Output of a DFT surrogate for known or invented materials (not simulated directly):

[ML-r2SCAN with HSE06 band edges] Rh2Sn on AlGaN2(0001) (remark: this method failed a lab check): n-type Schottky barrier height = 1.7 eV